crystal, symmetry, method, remark, highest optical phonon frequency at Γ [cm⁻¹]
Na2Sc3Fe4BO13, Imma, ML-r2SCAN+U, without LO-TO splitting, 998
KBiGeO4, P2_1/m, ML-r2SCAN+U, without LO-TO splitting, 799
HgUO2(SiO4)·4H2O, P4/n, ML-r2SCAN+rVV10, without LO-TO splitting, 3666
BaEuMoO4, Pbca, ML-r2SCAN+U, without LO-TO splitting, 698
Li2Cd8Te2Se2S5, Pna21, ML-r2SCAN+rVV10, without LO-TO splitting, 358
TeSe3O, C2/c, ML-r2SCAN+rVV10, without LO-TO splitting, 622
SrY2Er2SnO9, Cc, ML-r²SCAN, without LO-TO splitting, 685
Ba3Sn2S7, P2_1/c, ML-r2SCAN+rVV10, without LO-TO splitting, 401